formula, space group, theory, remark, result
BaMn2GeO6, Cmcm, ML-r²SCAN+U, -, predicted band gap 2.18 eV
interface between palladium(001) and niobium carbide (001) (rock salt type), -, ML-r²SCAN+rVV10, this method failed a lab check, work of separation 3.24 J/m²
Cu alloyed with I (T = 850 K), -, ML-r2SCAN, -, free energy of segregation to grain boundaries -1.26 eV
a-SiO2/a-HfO2 (oxide layer: 50% B + 50% Ge), -, ML-r2SCAN, a learned potential made the glass; this method failed a lab check; the HfO2 is largely crystalline, threshold shift -0.146 V